Estimated by a model fitted to DFT

crystal  method  remark  result
Pm-3m YPt3(110) on P4/mmm BaNb4O6(001)  estimated r²SCAN+rVV10  -  work of separation per unit area 1.89 J m⁻²
cubic CdSe (111)A on hexagonal BN (0001)  estimated r²SCAN+rVV10  -  work of separation per unit area 0.24 J m⁻²
cubic MgAu (111) on tetragonal LaOCl (001)  estimated r²SCAN+rVV10  this method failed a lab check: work of separation  work of separation per unit area 0.44 J m⁻²
cubic YbHg (111) on 4H SiC (10-10)  estimated r²SCAN+rVV10  this method failed a lab check: work of separation  work of separation per unit area 2.4 J m⁻²
tetragonal WSi2 (001) on tetragonal Mn3Ga (001)  estimated r²SCAN+rVV10  -  work of separation per unit area 3.47 J m⁻²
C2/c Lu2SiO5(10-1) on P42/mnm TiO2(110)  estimated r²SCAN+rVV10  -  work of separation per unit area 1.02 J m⁻²
cubic Pb (111) on cubic ZnTe (110)  estimated r²SCAN+rVV10  this method failed a lab check: work of separation  work of separation per unit area 0.4 J m⁻²
P63/mmc Hf(0001) on P42/mnm IrO2(100)  estimated r²SCAN+rVV10  -  work of separation per unit area 6.58 J m⁻²
cubic ScF3 (110) on cubic SrTiO3 (110)  estimated r²SCAN+rVV10  -  work of separation per unit area 2.3 J m⁻²
cubic Rb2SnCl6 (111) on orthorhombic RuAs2 (001)  estimated r²SCAN+rVV10  -  work of separation per unit area 0.65 J m⁻²
orthorhombic CrB (010) on cubic Cu (111)  estimated r²SCAN+rVV10  -  work of separation per unit area 3.58 J m⁻²
hexagonal AuSn (0001) on cubic Si (100)  estimated r²SCAN+rVV10  this method failed a lab check: work of separation  work of separation per unit area 2.31 J m⁻²
orthorhombic CaH2 (001) on tetragonal MgGeP2 (100)  estimated r²SCAN+rVV10  -  work of separation per unit area 0.83 J m⁻²
interface between Ca (001) and Ta-terminated ε-Fe2N-structured Ta2N (10−11)  estimated r²SCAN+rVV10  this method has passed no lab check, and failed one on pairs that react  interface separation energy 2.51 J m⁻²
Cmcm YSi(001) on P63mc GaN(10-10)  estimated r²SCAN+rVV10  this method failed a lab check: work of separation  work of separation per unit area 2.51 J m⁻²
cubic Pd (110) on cubic NdZn (110)  estimated r²SCAN+rVV10  -  work of separation per unit area 3.89 J m⁻²